Machine-learning estimates, not calculations

ML-predicted HSE06 run on cuprite (Cu2O), (Ni(i) + C(Cu)) complex (remark: shallow levels aren't counted) finished: E(+/0) - E_VBM = 1 eV
surrogate HSE06 run on zinc blende Si0.5Ge0.5 in F-43m, No. 216, (Cr(i) + Co(i)) complex, chemically ordered alloy finished: association energy (Fermi level in the middle of the gap, positive = bound) = 0.24 eV
ML-predicted HSE06 run on monoclinic HfO2, (Mg(Hf) + Li(Hf)) complex finished: association energy (neutral defects, positive = bound) = 1.12 eV
estimated HSE06 run on AlLaO3 in R-3c, No. 167, gallium interstitial migration, rhombohedral, +1 charge state finished: migration barrier = 1.15 eV
estimated HSE06 run on α-quartz O2Si in P3221, No. 154, (Se(O) + Na(Si)) complex finished: association energy (Na(Si) (q = 0) + Se(O) (q = +1) -> (Na(Si)-Se(O)) (q = +1), positive = bound) = 6.29 eV
ML-predicted HSE06 run on monoclinic Ga2O3, defect pair of a vanadium interstitial defect and a nitrogen atom occupying an oxygen lattice site finished: association energy (N(O) (q = +1) + vanadium(i) (q = +3) -> (N(O)-vanadium(i)) (q = +4), positive = bound) = -0.41 eV
ML-predicted HSE06 run on diamond-cubic Ge in Fd-3m, Al on Ge's site next to interstitial Be finished: association energy (Fermi level at the valence band maximum, positive = bound) = 0.87 eV
estimated r²SCAN run on CSi in F-43m, No. 216, diffusion of the Ru(Si)-Vac(Si) complex, 3C, -1 charge state finished: migration barrier = 3.82 eV
ML-estimated HSE06 run on monoclinic O2Zr, (Cu(i) + Ta(Zr)) complex finished: association energy (Ta(Zr) (q = +1) + Cu(i) (q = +2) -> (Ta(Zr)-Cu(i)) (q = +3), positive = bound) = -0.28 eV
estimated HSE06 run on 2H-Se2W, (Si(W) + O(Se)) complex finished: association energy (neutral defects, positive = bound) = 0.15 eV
surrogate r²SCAN run on BN in P63/mmc, No. 194, gold interstitial migration, hexagonal, neutral finished: migration barrier = 0.25 eV
ML-estimated HSE06 run on bixbyite In2O3, (Ti(In) + Re(In)) complex finished: association energy (Re(In) (q = +3) + Ti(In) (q = +1) -> (Re(In)-Ti(In)) (q = +4), positive = bound) = -0.76 eV
ML-predicted HSE06 run on sinoite (N2OSi2), (Ti(Si) + Ga(N)) complex finished: association energy (Ga(N) (q = -2) + Ti(Si) (q = -1) -> (Ga(N)-Ti(Si)) (q = -3), positive = bound) = -0.71 eV
ML-estimated HSE06 run on tetragonal O3SrTi in I4/mcm, No. 140, (P(Sr) + P(O)) complex (remark: shallow levels aren't counted) finished: E(6+/4+) - E_VBM = 1.67 eV
ML-estimated HSE06 run on MgO in Fm-3m, No. 225, titanium interstitial migration, rock-salt, neutral finished: migration barrier = 0.72 eV
surrogate HSE06 run on α-quartz GeO2, (Li(i) + S(O)) complex finished: association energy (Fermi level at the conduction band minimum, positive = bound) = 0.59 eV
ML-HSE06 run on cubic diamond (C), defect pair of a vanadium interstitial defect and aluminum at a substitutional site finished: association energy (Al(C) (q = -1) + vanadium(i) (q = +1) -> (Al(C)-vanadium(i)) (q = 0), positive = bound) = 2.06 eV
surrogate HSE06 run on alpha-Al2O3, (O(i) + F(i)) complex (remark: shallow levels aren't counted) finished: E(0/−) - E_VBM = 2.07 eV
estimated HSE06 run on diamond cubic Si, (Cu(i) + Mg(Si)) complex finished: association energy (neutral defects, positive = bound) = 1.74 eV
estimated HSE06 run on hexagonal GaN, (Hf(Ga) + C(N)) complex (remark: shallow levels aren't counted) finished: E(+/0) - E_VBM = 0.32 eV
surrogate HSE06 run on zinc blende SZn, (Cu(i) + C(Zn)) complex finished: association energy (C(Zn) (q = -2) + Cu(i) (q = 0) -> (C(Zn)-Cu(i)) (q = -2), positive = bound) = 2.18 eV
estimated r²SCAN run on La2O3 in P-3m1, No. 164, diffusion of the K(La)-Vac(La) complex, hexagonal, -5 charge state finished: migration barrier = 1.92 eV
estimated HSE06 run on AlAs in F-43m, Pd migration by the interstitial mechanism, zinc-blende, charge 0 finished: migration barrier = 0.39 eV
ML-HSE06 run on CuAu-I ordered In0.5Ga0.5As, (S(As) + Na(In)) complex, chemically ordered alloy finished: association energy (neutral defects, positive = bound) = 1.53 eV